Estimated by a model fitted to DFT

According to estimated HSE06, the nearest-neighbour configuration of Na substituting for Hf and one Ti atom in place of a host Hf atom in o-HfO2 [Pca21] has a pair binding energy at total charge +1 of 0.53 eV.